Machine-learning estimates, not calculations

zircon, ZrSiO4, interstitial Cd [+2] by estimated r2SCAN => activation energy for migration 0.14 eV
polar orthorhombic HfO2, Lu on interstitial sites in charge state +3 by ML-estimated HSE06 => energy barrier for diffusion (excluding formation) 2.54 eV
ZnTe in F-43m, 0 state of the He interstitial, zinc-blende by ML-estimated HSE06 => migration enthalpy 0.61 eV
bixbyite Y2O3, Ti interstitial [0] by ML-estimated HSE06 => diffusion barrier 1.58 eV